compound, symmetry, system, method, remark, result
WRh3 on AlGaN2(000-1), -, -, ML-r²SCAN with HSE06 band edges, this method failed a lab check, n-type barrier height 2.18 eV
NaCuAl2Te4 (10-1) surface, C2, -, ML-r2SCAN, -, ionization potential (IP) 5.10 eV
MgAg(100) [Pm-3m] contact to CdBr2(0001) [P63mc] [4H polytype], -, -, ML-r²SCAN+rVV10 with HSE06 band edges, this method failed a lab check, n-type barrier height 0.04 eV
SrScAlSnO6, F-43m, -, ML-HSE06, -, predicted band-gap energy 5.27 eV
MgMnS2, P-4m2, -, ML-r2SCAN, -, direction-averaged phonon thermal conductivity of the isotopically pure crystal at 300 K from the Boltzmann transport equation with r2SCAN 19.8 W/(m K)
Ti2AlC(0001) [P63/mmc] contact to WSe2(0001) [P63/mmc], -, -, ML-r²SCAN+rVV10 with HSE06 band edges, this method failed a lab check, n-type barrier height 0.57 eV
Gd2AlGe2, C2/c, "neutral Gd vacancy, Gd-rich", ML-r2SCAN, -, ΔE_f 2.98 eV
TaMoFe, P4/nmm, -, ML-r2SCAN, -, free-carrier plasma frequency 4.23 eV
MnZr2Te4, Cm, -, ML-HSE06, -, predicted band-gap energy 0.00 eV
double-layer Cr2Se, -, -, ML-r²SCAN+rVV10, this method failed a lab check, interlayer separation energy 0.413 J/m^2
"LaxBi1−xGaO3 (x = 0.5)/CaTiO3 heterojunction, pseudomorphic on BaTiO3(001)", -, -, an ML model of a dielectric-dependent hybrid with spin–orbit coupling, this method failed a lab check, ΔE_c (second layer relative to the first layer) -0.85 eV
HfAlSi, Pnma, (001) surface, ML-r2SCAN, -, work function 4.26 eV
Mg(0001) in contact with TaN(10−10) (tungsten carbide type), -, -, ML-r²SCAN+rVV10, this method failed a lab check, work of separation (WoS) 1.76 J/m^2
Ge covered by a-La0.9Lu0.1O0.91N0.39, -, -, ML-r²SCAN with hybrid band edges, a learned potential made the glass; this method failed a lab check, conduction band discontinuity (barrier for electrons) 1.46 eV
Sc2RuIn3, R-3m, -, ML-r2SCAN, -, resistivity ρ at 300 K 39.4 micro-ohm cm
Si7GeSb16Se40, R3m, -, ML-HSE06, -, high-frequency dielectric constant 10.2